{"formula": "F-43m ZnS(100) on F-43m InP(110), fit 2", "xc": "ML-r²SCAN+rVV10", "remark": "this method failed a lab check", "ideal work of separation [J m⁻²]": 0.96}
{"formula": "orthorhombic Bi2S3(100)/orthorhombic Li2PdO2(001) interface", "xc": "ML-r²SCAN+rVV10", "remark": "this method failed a lab check", "ideal work of separation [J m⁻²]": 0.41}
{"formula": "rhombohedral Sb(0001)/orthorhombic TlAgTe(100) interface", "xc": "ML-r²SCAN+rVV10", "remark": "this method failed a lab check", "ideal work of separation [J m⁻²]": 0.37}
{"formula": "rhombohedral AlF3(10-14)/monoclinic As2Te3(100) interface", "xc": "ML-r²SCAN+rVV10", "remark": "this method failed a lab check", "ideal work of separation [J m⁻²]": 0.21}
{"formula": "orthorhombic RuP2(010)/monoclinic Y2SiO5(11-1) interface", "xc": "ML-r²SCAN+rVV10", "remark": "this method failed a lab check", "ideal work of separation [J m⁻²]": 0.93}
{"formula": "ZrSi2-type HfGe2(010)/tetragonal Ca4Sb2O(001) interface, fit 2", "xc": "ML-r²SCAN+rVV10", "remark": "this method failed a lab check", "ideal work of separation [J m⁻²]": 1.10}
{"formula": "P63/mmc AuSn(10-11) on P-3m1 CaZn2P2(0001), fit 2", "xc": "ML-r²SCAN+rVV10", "remark": "this method failed a lab check", "ideal work of separation [J m⁻²]": 1.07}
{"formula": "I-42d CuPN2(110) on Pnma ScAlO3(100)", "xc": "ML-r²SCAN+rVV10", "remark": "this method failed a lab check", "ideal work of separation [J m⁻²]": 1.99}